Fe₄N(100) on AgGaS₂(110); ML-r2SCAN+rVV10; shortest interatomic distance across the interface 2.26 Å
Au₂Sn₄Zn [C2/m, monoclinic]; ML-DFT-r2SCAN; imaginary part of the dielectric constant due to interband transitions at 1.25 eV 48.2
Ge₂InMgSr [I4̄m2, tetragonal]; ML-DFT-r2SCAN; 550 nm reflectance 51.3 %
GaIr₂La₂Zn₃ [Cm, monoclinic]; ML-DFT-r2SCAN; elastic tensor component C33 109 GPa
AlCu₄PZr₂ [P3̄m1, trigonal]; ML-DFT-r2SCAN; width of the energy range where the principal components of Re ε differ in sign 0.000 eV
RhPt3Zn4 [I4/mmm]; ML-DFT-r2SCAN; mean imaginary part of the interband dielectric function from 800 to 2500 nm 22.7
AsFr₃S₄ [I4̄3m, cubic]; ML-r2SCAN + spin-orbit coupling; spin-splitting energy ΔE (CB) 0.0 meV
Bi₂NbO₁₁Sc₂Y₂ [P321, trigonal]; ML-r2SCAN+rVV10; Young's modulus E 129 GPa